Rough figures, taken from calculations and perturbed at random

1. SiC in F-43m, S_Si–V_Si complex [0], 3C, unpaired electrons: 2: approximate HSE06 migration enthalpy (in all three dimensions) 4.71 eV